Within ML-HSE06 with spin–orbit coupling, In0.75Al0.1875Ga0.0625As/InP0.625Sb0.375 on GaSb(001) (remark: this method failed a lab check) is found to have an electron barrier from the first layer into the second of 0.20 eV.
Within ML-r2SCAN, MgCu24Al7 in Imm2, No. 44 is found to have a bulk modulus of 144 GPa.
Within ML-r2SCAN, NiRh2Sb3 in P41212, No. 92 is found to have a mean linear thermal expansion at 300 K of 10.5 ppm/K.
HgZnSi2Sb4 in R3, No. 146 (carriers: electrons) was studied in ML-HSE06 with spin-orbit coupling where it matters, over all directions, where its mean electron effective mass equals 0.114 electron masses.
Zirconium replacing yttrium (ZrY) in YAl3N4 in Cm, No. 8 was studied in ML-DD-RSH-CAM (remark: further charges may be stable), where its transition level above valence band (+1/0) equals 3.89 eV.
Within ML-r2SCAN with HSE06 band edges, S vacancy in Mg2Cd3TeS4 in P21 (in the growth that favours it most) (remark: further charges may be stable) is found to have a formation energy with Fermi level in mid gap of 1.59 eV.
Sr8MgZn2 (110) in C2/m, No. 12 was studied in ML-r2SCAN, where its surface energy equals 0.45 J/m².
Within ML-r2SCAN, Y5Si4AuGa15 in I4mm is found to have a plasma frequency of 3.98 eV.
LiZn(NH2)3 in P21/c, No. 14 was studied in ML-r2SCAN+rVV10 (remark: without LO-TO splitting), where its highest zone-center phonon frequency equals 3622 cm⁻¹.
Within ML-r2SCAN+U and HSE06, Zn3Co(SeO3)4 in I41/a is found to have a static dielectric constant of 7.4.
Within ML-r2SCAN, CaY2Cu9 in R-3m, No. 166 is found to have a formation energy of -0.16 eV per atom.
Rh2Ir2Pt in P-3m1 was studied in ML-r2SCAN, where its formation energy equals 0.02 eV per atom.
Au(111)/rutile-type MgF2(101) was studied in ML-r2SCAN+rVV10 with HSE06 band edges, where its electron barrier equals 3.98 eV.
Within ML-HSE06 on a learned potential's paths, strontium vacancy (Va_Sr) diffusion in SrSe in Fm-3m, No. 225 (ion charge: 2, path: the easiest) is found to have a migration barrier of 1.80 eV.
olivine-type Lu2ZnS4 was studied in ML-r2SCAN (remark: without LO-TO splitting), where its highest zone-center phonon frequency equals 369 cm⁻¹.
Tl2AgPaS4 in P2/m was studied in ML-HSE06, where its estimated band gap equals 1.30 eV.